A fitted model's guesses (not first-principles results)

Q: What does ML-DFT (r2SCAN) give for yttrium oxyorthogermanate in #14?
A: The α_V/3 at 300 K is 6.7 ppm/°C.